* Hf4RhNi (Cmmm), (100) surface: ML-r2SCAN+rVV10 surface energy σ 2.28 J m-2
* lanthanum nickel carbide La₈Ni₂C (#12), (310) slab: ML-PBEsol surface energy σ 0.76 J m-2
* sodium barium oxide NaBa₃O (#194), (0001) slab: ML-r²SCAN surface energy σ 0.23 J m-2
* Gd₄GaBi₁₁Au₃ intermetallic (#46), (100) slab: ML-r2SCAN+rVV10 surface energy σ 0.66 J m-2
* Sc₂CS (#194), (10-11) slab: ML-r²SCAN surface energy σ 1.56 J m-2
* ordered Mg₀.₁₂₅Zn₀.₈₇₅InPS (#1), (111) slab: ML-r²SCAN surface energy σ 0.66 J m-2
* Mg₄GaFeBi₂O₁₂ (#5), (20-1) slab: ML-r²SCAN surface energy σ 1.19 J m-2
* Pt₈Si₂B (#12), (010) slab: ML-PBEsol surface energy σ 1.87 J m-2